Surrogate-model predictions

When the first-neighbour pair formed by the Ag_Cd substitutional defect and a single Li interstitial in zinc-blende CdTe is calculated with surrogate HSE06, the binding energy (positive if they attract) (Ag_Cd(-1) + Li_i(+1) → Ag_Cd–Li_i(0)) is 0.46 eV.

When mobile interstitial Cl with charge +3 in SrTiO3 [I4/mcm] (tetragonal) is calculated with ML-estimated HSE06, the migration energy is 1.59 eV.

We ran ML-HSE06 on F on O's site next to Mo on Si's site in zircon-type ZrSiO4 and found that its complex binding energy for total charge -2 is 1.21 eV.

When the Cl_N-P_N complex in orthorhombic Si2N2O is calculated with ML-predicted HSE06, the Fermi-level-dependent binding energy at the valence band's top is -0.91 eV.

We ran ML-HSE06 on Ba on Ga's site next to interstitial N in wurtzite GaN [P63mc] (remark: shallow levels aren't counted) and found that its transition level for 0/-1 relative to the VBM is 2.51 eV.

When interstitial Pd carrying total charge 0 in wurtzite BeO is calculated with ML-predicted HSE06, the hopping barrier for long-range diffusion is 0.67 eV.

When Sc on Ga's site next to Sr on Ga's site in zinc-blende GaAs is calculated with ML-HSE06, the Fermi-level-dependent binding energy at the valence band's top is 0.06 eV.

We ran estimated HSE06 on a complex of carbon replacing an aluminum atom and a gallium atom occupying an aluminum site in wurtzite AlN (remark: shallow levels aren't counted) and found that its ε(+1/-1) above the valence band maximum is 4.02 eV.

When In on Si's site next to interstitial H in β-Si3N4 is calculated with surrogate HSE06, the stabilization energy of the pair in In_Si(-1) + H_i(+1) → In_Si–H_i(0) is 1 eV.

We ran ML-estimated HSE06 on manganese replacing an aluminum atom paired with a F_i interstitial in θ-Al2O3 (remark: shallow levels aren't counted) and found that its +1/0 ionization level above the VBM is 1.35 eV.

When Be on the Y site paired with a Y vacancy in the -4 charge state in YOF (rhombohedral) is calculated with ML-HSE06, the kinetic barrier to long-range diffusion is 2.49 eV.

We ran ML-estimated r2SCAN on interstitial Sc diffusion in WS2 [P63/mmc] (bulk 2H, charge +3) and found that its migration barrier is 1.32 eV.